tetragonal CaK2O4 (I4_1/a, no. 88) | ML-r²SCAN | hole mass: 8.3 m_e